Machine-learning estimates, not calculations

formula	space group	system	functional	remark	result
wurtzite AlN	-	single Sr atom replacing Al and the Li_Al substitutional defect side by side	estimated HSE06	shallow levels aren't counted	ε(-1/-2) above the valence band maximum 1.89 eV
ZrO2	P21/c	interstitially diffusing Ti, q = +3, monoclinic	ML-r2SCAN	-	energy barrier for diffusion (excluding formation) 2.43 eV
3C-SiC	-	nearest-neighbor pair of an O interstitial and Zn substituting for C	ML-estimated HSE06	-	complex binding energy for total charge +1 1.32 eV
HfO2	Pca21	Fe-on-Hf substitution as a nearest neighbour of a single Ti atom replacing Hf	ML-predicted HSE06	-	reaction energy gain for Fe_Hf(+1) + Ti_Hf(0) → Fe_Hf–Ti_Hf(+1) 0.11 eV
wurtzite GaN	P63mc	Hf occupying one Ga site adjacent to Al occupying one Ga site	estimated HSE06	-	association energy for Al_Ga(0) + Hf_Ga(+1) → Al_Ga–Hf_Ga(+1) 0.02 eV
rhombohedral perovskite LaAlO3	-	complex of a single Al vacancy and one Ga atom in place of a host La atom at nearest-neighbour separation	estimated HSE06	-	binding energy at E_F = the conduction band's bottom -0.63 eV
anatase TiO2	-	S on O's site next to a vacancy of O	ML-estimated HSE06	-	binding energy (positive if they attract) (S_O(0) + v_O(+2) → S_O–v_O(+2)) 0.28 eV
α-Al2O3	-	Be-on-Al substitution paired with Zn substituting for Al at nearest-neighbour distance	surrogate HSE06	-	charge-neutral pair binding energy 0.56 eV
HfZrO4	Pc	C_Hf-N_O pair, an ordered alloy	surrogate HSE06	-	energy gain upon C_Hf(-2) + N_O(-1) → C_Hf–N_O(-3) 0.47 eV
silicon-I	-	interstitial vanadium atom next to a substitutional Pd impurity	ML-DFT-HSE06	-	binding energy of the complex (isolated defects minus complex) for neutral pair from neutral constituents 1.6 eV
alpha-quartz SiO2	-	single F interstitial and an extra O atom between lattice sites on neighbouring sites	estimated HSE06	-	binding energy (positive if they attract) (Fermi level at the conduction band's bottom) -1.01 eV
beta-Si3N4	P63/m	Ge on Si's site next to Li on Si's site	ML-HSE06	-	energy gain upon Ge_Si(0) + Li_Si(+1) → Ge_Si–Li_Si(+1) 0.14 eV
β-Ga2O3	-	1NN complex of the Cr_i defect with H at an interstitial site	estimated HSE06	-	binding energy with the Fermi level at the conduction band's bottom 0.41 eV
zinc-blende InP	-	complex of Ga substituting for P and substitutional S on the P sublattice	ML-estimated HSE06	-	pair binding energy at total charge 0 0.36 eV
TiC	Fm-3m	Ba_Ti + V_Ti complex, rock-salt	ML-predicted r2SCAN	-	migration energy 4.97 eV
bulk 2H-MoS2	-	interstitial O beside Sn replacing a Mo atom	estimated HSE06	-	fixed-charge binding energy (q = -2) -0.06 eV